Surrogate-model predictions

crystal  symmetry  system  theory  remark  result
monoclinic HfO2  -  Cu–Zr defect pair (Cu_Hf–Zr_Hf)  ML-estimated HSE06 hybrid DFT  shallow levels aren't counted  transition level above valence band (-2/-3) 3.11 eV
wurtzite AlN  P63mc  Ca on Al's site next to Sn on Al's site  surrogate HSE06 hybrid DFT  shallow levels aren't counted  transition level above valence band (0/-2) 4.9 eV
θ-Al2O3  C2/m  Cu on Al's site next to interstitial N  surrogate HSE06 hybrid DFT  shallow levels aren't counted  transition level above valence band (-2/-3) 4.69 eV
HfZrO4  Pc  Ca on Hf's site next to Ga on Hf's site, an ordered alloy  ML-estimated HSE06 hybrid DFT  shallow levels aren't counted  transition level above valence band (+1/0) 0.72 eV
wurtzite GaN  No. 186  P–Cu defect pair (P_N–Cu_i)  ML-predicted HSE06 hybrid DFT  shallow levels aren't counted  transition level above valence band (+2/+1) 0.66 eV